Surrogate-model predictions (not calculations)

We ran ML-r2SCAN+rVV10 on the Sc(0001)–BeO(11$\bar{2}$0) interface (remark: this method failed a lab check) and found that its W$_{sep}$ is 1.27 J m-2. We ran ML-DFT-r2SCAN on copper containing dissolved lithium at 400 kelvin and found that its intergranular segregation free energy is -0.28 eV. When amorphous Si59W27P14 oxide is calculated with ML-r2SCAN+rVV10 (remark: a learned potential made the glass), the Young's modulus (Y) is 48.3 GPa. When NiCu$_9$Au$_2$ in P$\bar{1}$, triclinic is calculated with ML-DFT-r2SCAN, the unscreened plasma frequency is 6.25 eV.